# Approximate values from a learned model for known or invented materials (not calculations)

interface of β-(Al₀.₆₂₅Ga₀.₃₇₅)₂O₃ with β-Al₀.₅In₀.₂₅Ga₁.₂₅O₃ (substrate: β-Al₁.₂₅Ga₀.₇₅O₃(001)) / an ML model of a dielectric-dependent hybrid + spin-orbit coupling (remark: this method failed a lab check) / electron barrier from the first layer into the second: -1.08 eV
orthorhombic Pr₂MnN₃ in Immm, No. 71 / ML-r²SCAN+rVV10 / bulk modulus: 158 GPa
Ca(111) on top of Al-terminated Nb₂AlC(0001) / ML-r²SCAN+rVV10 (remark: this method failed a lab check) / work of separation: 1.91 J/m²
monoclinic Al₇Ga₁₂Cu₁₄Ag in C2/m, No. 12 / ML-r2SCAN / shear modulus: 48.9 GPa
tetragonal Ba₁₃Sr₄AgIrO₂₁ in I4/mmm, No. 139 / ML-r2SCAN / predicted band gap: 0.16 eV
rhombohedral YZnPO in R-3m, No. 166, Zr substitutional on Y (ZrY) / ML-HSE06 (remark: further charges may be stable) / transition level above valence band (0/-1): 1.66 eV
cubic ordered In₀.₂₅Al₀.₇₅P in P-43m, No. 215, (100) slab, from the bulk band edges / ML-r²SCAN+rVV10 / ionization potential: 5.62 eV
tetragonal SrMn₂P₂ in I4/mmm, No. 139 / ML-PBEsol+U / static dielectric constant: 25.4
monoclinic Rh₃Cu₂₂ in C2/m, No. 12 / ML-r2SCAN / predicted band gap: 0.00 eV
N2O5 in P21/c, neutral N vacancy, N-rich / ML-r²SCAN+rVV10 / formation energy: 1.70 eV
Zr₃In on BeTe(110) / ML-r2SCAN / interface energy: 0.11 J/m²
triclinic Rb₂MgO₂ in P-1, No. 2 / ML-r2SCAN / electronic permittivity by r2SCAN: 2.90
amorphous Al0.7Sn0.3O1.65 on 4H-SiC / ML-r²SCAN with hybrid band edges (remark: a learned potential made the glass; this method failed a lab check) / electron barrier: -0.69 eV
amorphous Fe54Zr40Si6 / ML-r2SCAN (remark: a learned potential made the glass) / density: 6.98 g/cm³
Al (aluminum), isolated Mg solute atom / ML-r2SCAN / heat of solution from its element: 0.29 eV
interface of Cd₀.₉₃₇₅Mg₀.₀₆₂₅S₀.₅Te₀.₅ with GaAsSb (75% Sb) (substrate: InP(001)) / ML-HSE06 + spin-orbit coupling (remark: this method failed a lab check) / hole barrier from the first layer into the second: -0.99 eV
orthorhombic KNaSbSO₄F₃ in P2₁2₁2₁, No. 19, temperature: 300 / ML-r²SCAN+rVV10 / mean lattice thermal conductivity with one isotope of each element at 300 K by the Boltzmann equation in r2SCAN: 0.60 W/(m K)
monoclinic ordered Sr₁.₅Ca₁.₅S₂O₇ in Cc, No. 9 / ML-r²SCAN+U / mean electron effective mass: 4.6 electron masses
a-TiO₂-PbO (molar ratio 69:31) / ML-r²SCAN with HSE06's shift (remark: a learned potential made the glass; this method failed a lab check) / predicted Tauc gap: 3.63 eV
Cs3VO4 in Pnma / ML-r2SCAN / static dielectric constant: 8.9
GaAlH4SeOBrCl5 in P1 / ML-HSE06 / predicted band gap: 5.19 eV
rhombohedral CrGeS₃ in R-3, No. 148, 300 K / ML-r²SCAN+rVV10 / isotopically pure lattice thermal conductivity: 23.4 W/(m K)
monoclinic NbAs₂(20-1)/cubic Mg₂Ge(110) interface / ML-r²SCAN+rVV10 (remark: this method failed a lab check) / work of separation: 1.40 J/m²
monoclinic MnFe₄PSe₄ in P2/c, No. 13 / ML-r2SCAN / predicted band gap: 0.11 eV